Surrogate-model predictions

crystal, space group, case, theory, result
diamond cubic Si, -, complex of a substitutional phosphorus dopant and manganese at an interstitial site, ML-predicted HSE06, binding energy of the complex (positive if bound) for (P_Si-Mn_i)^{×} from P_Si^{•} + Mn_i^{×} + e⁻ 0.38 eV
wurtzite GaN, P63mc, complex of zirconium at the gallium position and copper at an interstitial site, estimated HSE06, binding energy of the complex (positive if bound) for neutral defects 1.2 eV
HfO2, Pca21, complex of silver at the hafnium position and tantalum at the hafnium position, ML-HSE06, binding energy of the complex (positive if bound) for (Ag_Hf-Ta_Hf)^{••} from Ag_Hf^{•} + Ta_Hf^{•} 0.09 eV
zinc-blende SiC, -, complex of sodium at the carbon position and nitrogen at an interstitial site, surrogate HSE06, binding energy of the complex (positive if bound) for neutral defects 2.15 eV
monoclinic Ga2O3, -, complex of aluminum at the gallium position and carbon at an interstitial site, estimated HSE06, binding energy of the complex (positive if bound) for neutral defects 0.08 eV
bixbyite In2O3, Ia-3, complex of zinc at the indium position and chlorine at an interstitial site, ML-HSE06, binding energy of the complex (positive if bound) for neutral defects 2.73 eV
α-quartz SiO2, P3221, Fe on Si's site next to Hf on Si's site, ML-predicted HSE06, binding energy of the complex (positive if bound) for (Fe_Si-Hf_Si)^{×} from Fe_Si^{×} + Hf_Si^{×} 0.29 eV
InGaZnO4, P2/m, "N on O's site next to Re on In's site, an ordered alloy", ML-predicted HSE06, binding energy of the complex (positive if bound) for (N_O-Re_In)^{•••} from N_O^{×} + Re_In^{•••} 1.31 eV